Surrogate-model predictions

surrogate HSE06 run on wurtzite gallium nitride, Cu_Ga-P_N complex finished: complex binding energy for (Cu_Ga–P_N) (q = +4) from Cu_Ga (q = 0) + P_N (q = +1) + 3 h⁺ (> 0 is attractive) = 2.59 eV
ML-predicted HSE06 run on c-silicon, Pd_Si-Pt_Si complex finished: complex binding energy for (Pd_Si–Pt_Si) (q = +2) from Pd_Si (q = +1) + Pt_Si (q = +1) (> 0 is attractive) = 0.8 eV
ML-estimated HSE06 run on hexagonal lanthana in P-3m1, Mg_La-Re_La complex finished: complex binding energy for neutral pair from neutral constituents (> 0 is attractive) = 3.38 eV
ML-HSE06 run on 4H-silicon carbide, V_C-Mn_i complex finished: complex binding energy for (V_C–Mn_i) (q = +2) from V_C (q = +1) + Mn_i (q = +1) (> 0 is attractive) = 2.32 eV
estimated HSE06 run on HfZrO4 (HZO) in Pc, Ti_Zr-K_i complex, ordered alloy finished: complex binding energy for (Ti_Zr–K_i) (q = -1) from Ti_Zr (q = -2) + K_i (q = +1) (> 0 is attractive) = 0.87 eV
ML-predicted HSE06 run on rutile SnO2 in P42/mnm, Li on Sn's site next to interstitial Sn finished: complex binding energy for (Li_Sn–Sn_i) (q = +3) from Li_Sn (q = -1) + Sn_i (q = +4) (> 0 is attractive) = 4.91 eV
surrogate HSE06 run on zircon-type ZrSiO4, Al_Si-W_Si complex finished: complex binding energy for (Al_Si–W_Si) (q = -2) from Al_Si (q = -1) + W_Si (q = -1) (> 0 is attractive) = -0.25 eV
ML-estimated HSE06 run on diamond-cubic germanium, Li_i-Na_i complex finished: complex binding energy for (Li_i–Na_i) (q = 0) from Li_i (q = +1) + Na_i (q = +1) + 2 e⁻ (> 0 is attractive) = 0.05 eV
ML-predicted HSE06 run on bixbyite indium(III) oxide, Ni_i-O_i complex finished: complex binding energy for (Ni_i–O_i) (q = +2) from Ni_i (q = +2) + O_i (q = 0) (> 0 is attractive) = 0.33 eV
ML-HSE06 run on beta-Ga2O3 in C2/m, interstitial Li next to interstitial Na finished: complex binding energy for neutral pair from neutral constituents (> 0 is attractive) = -0.19 eV
ML-HSE06 run on wurtzite aluminum nitride in P63mc, Mg_Al-Al_i complex finished: complex binding energy for E_F at the CBM (> 0 is attractive) = 0.03 eV
surrogate HSE06 run on ZB gallium arsenide, Ta_Ga-Te_As complex finished: complex binding energy for (Ta_Ga–Te_As) (q = +1) from Ta_Ga (q = 0) + Te_As (q = +1) (> 0 is attractive) = 0.31 eV
estimated HSE06 run on monoclinic hafnia, Cu_i-F_i complex finished: complex binding energy for neutral pair from neutral constituents (> 0 is attractive) = 4.36 eV
ML-predicted HSE06 run on alpha-quartz SiO2 in P3221, interstitial Cr next to interstitial Na finished: complex binding energy for (Cr_i–Na_i) (q = +2) from Cr_i (q = +1) + Na_i (q = +1) (> 0 is attractive) = -0.94 eV
ML-predicted HSE06 run on rutile TiO2 in P42/mnm, Mo on Ti's site next to P on Ti's site finished: complex binding energy for E_F at midgap (> 0 is attractive) = 0.21 eV
estimated HSE06 run on sapphire (aluminum oxide), Ca_Al-Li_Al complex finished: complex binding energy for (Ca_Al–Li_Al) (q = -3) from Ca_Al (q = -1) + Li_Al (q = -2) (> 0 is attractive) = -0.82 eV
estimated HSE06 run on zincblende indium phosphide, Li_In-Cu_i complex finished: complex binding energy for (Li_In–Cu_i) (q = 0) from Li_In (q = -1) + Cu_i (q = +1) (> 0 is attractive) = 0.79 eV
estimated HSE06 run on monoclinic zirconium dioxide, K_Zr-Ti_Zr complex finished: complex binding energy for (K_Zr–Ti_Zr) (q = 0) from K_Zr (q = 0) + Ti_Zr (q = 0) (> 0 is attractive) = 0.98 eV
ML-estimated HSE06 run on hafnon (hafnium silicate), In_Si-Zn_Si complex finished: complex binding energy for (In_Si–Zn_Si) (q = -1) from In_Si (q = -1) + Zn_Si (q = 0) (> 0 is attractive) = 0.39 eV
ML-predicted HSE06 run on diamond (carbon), Cd_C-Co_i complex finished: complex binding energy for neutral pair from neutral constituents (> 0 is attractive) = 4.88 eV
surrogate HSE06 run on Si2N2O (disilicon dinitride oxide) in Cmc21, S_N-V_Si complex finished: complex binding energy for (S_N–V_Si) (q = +1) from S_N (q = +1) + V_Si (q = 0) (> 0 is attractive) = 3.03 eV
surrogate HSE06 run on 2H-WSe2 in P63/mmc, Cl on Se's site next to Te on Se's site finished: complex binding energy for neutral pair from neutral constituents (> 0 is attractive) = 0.03 eV
surrogate HSE06 run on 2H-MoS2 in P63/mmc, Cl on S's site next to interstitial Cu finished: complex binding energy for neutral pair from neutral constituents (> 0 is attractive) = 0.46 eV
surrogate HSE06 run on cubic boron nitride, Sn_B-H_i complex finished: complex binding energy for (Sn_B–H_i) (q = 0) from Sn_B (q = +1) + H_i (q = -1) (> 0 is attractive) = 2.04 eV